Estimates from a network trained on simulations for known or invented materials (not simulated directly).

We ran ML-DFT-r2SCAN on the ZnSe (001)/Sc₅Si₃ interface and found that its specific interfacial energy is -0.80 J m⁻². When Ge₃H₈NO₅V (P2₁/c) is calculated with ML-r2SCAN+rVV10, the effective mass of electrons is 13.6 m0. We ran ML-DFT-r2SCAN on the C–H antisite pair in C₃₀H₂₄O₄P₂ (P-1) (charge: 0) and found that its energy required to interchange two atoms on nearby lattice sites is 0.95 eV. When Na (110) on top of LiF (001) is calculated with ML-r2SCAN+rVV10 (remark: this method failed a lab check), the work of separation is 0.19 J m⁻². When Li₂SrNbF₈ (I-4) is calculated with ML-DFT-r2SCAN, the effective mass of electrons is 23.5 m0. When Ti₂Nb₂O₉ (Pnna) is calculated with ML-DFT-r2SCAN, the compression modulus is 126 GPa. When Mn on Ti's site in TiReSi2BiSbO12 (P-31c) is calculated with ML-r2SCAN with HSE06 band edges (remark: further charges may be stable), the ε(−/0) − Ev is 1.15 eV. We ran ML-r2SCAN with HSE06's shift on amorphous Te71La29 oxide (remark: a learned potential made the glass; this method failed a lab check) and found that its estimated Tauc optical gap is 3.77 eV. We ran ML-DFT-HSE06 on a Ca₂YAg₅S₆(201) slab (C2/m) (from the bulk band edges) and found that its VBM depth below vacuum is 5.68 eV. We ran ML-DFT-r2SCAN on an isolated Zr solute atom in Fe (Fm-3m) and found that its enthalpy of solution from the pure element is 0.76 eV. When a Cu₂ZnGa(110) slab (Fm-3m) is calculated with ML-DFT-r2SCAN, the γ_surf is 1.06 J m⁻². When Ba₃Ag₂O₆ (I4/mmm) is calculated with ML-DFT-r2SCAN, the compression modulus is 89 GPa. We ran ML-r2SCAN+rVV10 with HSE06 band edges on chalcopyrite AgInTe₂ (110) contacted by tetragonal TaAs (001) (remark: this method failed a lab check) and found that its barrier height ΦBn is 0.09 eV. We ran ML-DFT-r2SCAN on EuSi₂O₂N₂ (P1) and found that its compression modulus is 113 GPa. When a dilute Ge solute in Pd (Fm-3m) is calculated with ML-DFT-r2SCAN, the enthalpy of solution from the pure element is -1.45 eV. We ran ML-r2SCAN+rVV10 on a tetragonal Hf₃Te₂ (001)/hexagonal MoSe₂ (0001) junction (remark: this method failed a lab check) and found that its work of separation is 0.33 J m⁻². When non-crystalline germanium-silicon-tellurium-selenium (37 at.% Ge, 10 at.% Si, 28 at.% Te and 25 at.% Se) is calculated with ML-r2SCAN+D3 (remark: a learned potential made the glass), the energy of formation per atom is -0.05 eV per atom. We ran ML-r2SCAN with hybrid band edges on GaSb with an a-Y₀.₆Ti₀.₄O₁.₇ overlayer (remark: a learned potential made the glass; this method failed a lab check) and found that its CBO (Y₀.₆Ti₀.₄O₁.₇ relative to GaSb) is 1.68 eV. We ran ML-DFT-HSE06 on a Zn₂GeAs₄(100) slab (Pnma) (from the bulk band edges) and found that its VBM depth below vacuum is 5.13 eV. When SrAc6O4(PO4)4 (P-1) is calculated with ML-DFT-HSE06, the electronic contribution to the dielectric constant is 3.19. We ran ML-DFT-r2SCAN on Mg3WN3 (Cmcm) and found that its estimated bandgap is 0.00 eV. We ran ML-DFT-r2SCAN on B-doped Al at 800 K and found that its intergranular segregation free energy is -0.77 eV. When Eu₂(C₂O₄)₃·6H₂O (P-1) is calculated with ML-r2SCAN+rVV10, the effective mass of electrons is 24.7 m0. We ran ML-DFT-HSE06 on YLa₁₁O₁₂(SO₃)₆ (P1) and found that its estimated bandgap is 4.90 eV. We ran ML-DFT-r2SCAN on a (110) slab of NbS(PS₄) (P-1) and found that its VBM depth below vacuum is 5.92 eV. We ran ML-r2SCAN+rVV10 on the (20-1) surface of B15AsSe16 (Cm) and found that its VBM depth below vacuum is 5.12 eV. We ran ML-DFT-r2SCAN on Hf4MgTi4Pd5 (I4/mmm) and found that its shear modulus is 53 GPa. When CeTh₃C₄ (R-3m) is calculated with ML-PBEsol with spin–orbit coupling, the electron-phonon resistivity at 300 K is 87 μΩ-cm. We ran ML-r2SCAN+rVV10 on a cubic ZnSe (100)/6H SiC (0001)B junction (remark: this method failed a lab check) and found that its work of separation is 2.94 J m⁻². We ran ML-HSE06 with spin–orbit coupling on the Ge/Si₀.₃₇₅Ge₀.₅₉₃₇₅Sn₀.₀₃₁₂₅ heterojunction, (001) orientation, at the in-plane lattice constant of Si₀.₅Ge₀.₅ (remark: this method failed a lab check) and found that its barrier height for electrons going from Ge to Si₀.₃₇₅Ge₀.₅₉₃₇₅Sn₀.₀₃₁₂₅ is -0.15 eV. When a Nd-on-Ba substitution in Ba₂SrO₃ (Immm) (growth conditions most conducive to defect formation) is calculated with ML-r2SCAN with HSE06 band edges (remark: further charges may be stable), the ΔHf (EF = E_VBM + Eg/2) is -1.69 eV. We ran ML-DFT-r2SCAN on a-SiO₂/(Gd,Ba)Ox/a-HfO₂ (Gd:Ba = 75:25 in the interlayer) (remark: a learned potential made the glass; this method failed a lab check; the HfO2 is largely crystalline) and found that its threshold voltage shift ΔVth is -0.748 V.